Estimates, from a fitted model

MgAs$_3$H$_{17}$; ML-estimated elastic constant C13; 5.5 GPa

SiHg2S4; ML-estimated band gap; 2.08 eV